ML-r2SCAN meta-GGA gives MoHf2 in No. 63 a solar absorptance αs (opaque) of 41.6 %.